Machine-learning estimates for possibly hypothetical materials (not calculations)

According to ML-r2SCAN+U shifted to the HSE06 gap, RbBaFeO₃ in Cmce, No. 64 has a direct absorption at 589 nm of 0.0 per μm.
According to ML-r2SCAN+rVV10, RbMgCd₃Sb₃ in Pmm2, No. 25 has an estimated least direct gap with spin-orbit coupling of 0.32 eV.
At the ML-r2SCAN, against HSE06's band edges level, Hf on C's site in CO2 in Pnma shows a defect's deepest level, from the nearer band edge of 2.01 eV.
At the ML-r2SCAN meta-GGA level, Sc₂Hf₉Ge in P4/mmm, No. 123 shows a lowest plasma frequency of 2.07 eV.
At the ML-r2SCAN+rVV10 level, Ba₄NP₂ in I4̄2d, No. 122 shows an elastic constant (C44) of 15.3 GPa.
According to ML-r2SCAN meta-GGA, PdCa₄Al in P4/mmm, No. 123 has an interband ε2 (1 eV) of 27.4.
According to ML-r2SCAN meta-GGA, BaMg(SeO₃)₂ in R3̄, No. 148 has an estimated least direct gap slope with log volume of 0.77 eV.
According to ML-r2SCAN+rVV10, InGaSb₂(001) [zincblende (100)]/GdInO₃(101̄0) has an interface dipole of 1.02 eV.
At the ML-r2SCAN meta-GGA level, Ac₃GaO₆ in Cmc2₁, No. 36 shows a longitudinal sound speed of 4.60 km/s.
At the ML-r2SCAN+U level, V5W(ScO4)6 in P1 shows a distance to the next valence band of its spin of 1.305 eV.
According to ML-r2SCAN meta-GGA, MgAl₆Tl₉Ag₆Pt in R3̄m, No. 166 has an interband ε2 (5 eV) of 2.94.
According to ML-r2SCAN meta-GGA, MnCo₅Au₆ in Immm, No. 71 has a size of the spin polarisation at Fermi level of 34.3 %.
At the ML-r2SCAN meta-GGA level, Ba₄Pd₂Cu in Cm, No. 8 shows a reflectance (dip in reflectance) of 36.1 %.
At the ML-r2SCAN+SOC level, C₁₃H₈Br₂ReNO in P1̄, No. 2 shows a conduction spin splitting coefficient α of 0.0000 eV Å.
According to ML-r2SCAN+rVV10, CaSi₂S₅ in Pmmn, No. 59 has a highest phonon frequency of 642 cm-1.
At the ML-HSE06+D3 level, Na₂InGe₂AsS₅ in C2/m, No. 12 shows a density of 3.71 g/cm³.
At the ML-r2SCAN meta-GGA level, YAg₄In₂ in Cmmm, No. 65 shows an elastic constant (C44) of 28.6 GPa.
At the ML-r2SCAN meta-GGA level, NdAuIn in P6̄2m, No. 189 shows a formation energy with spin-orbit coupling of -0.87 eV/atom.
At the ML-r2SCAN+rVV10 level, Pb(111) on YF₃(001) (remark: this method failed a lab check) shows a contact angle of 99 degrees.
According to ML-r2SCAN meta-GGA, La2Rh4CuSi3 in P-4m2 has an elastic constant (C66) of 54.5 GPa.
According to ML-r2SCAN meta-GGA, BeAlAsTe in P6₃mc, No. 186 has a hole Frohlich coupling of 0.299.
At the ML-r2SCAN meta-GGA level, Ag2AsBS4 in I-4 shows a hole polaron mass of 0.96 m_e.
At the ML-r2SCAN meta-GGA level, Sr₄Ho₂O in I4mm, No. 107 (remark: 4f levels left out) shows a r2SCAN gap without the coupling of 0.32 eV.
According to ML-r2SCAN meta-GGA, Y2Ir7 in R-3m has a width of hyperbolic range of 0.000 eV.